Surrogate-model predictions

BN [F-43m], Al on B's site next to Ga on B's site by ML-estimated HSE06 -> binding energy of the complex for Al_{B}⁰ + Ga_{B}⁰ -> (Al_{B}–Ga_{B})⁰ (positive means attraction) -0.3 eV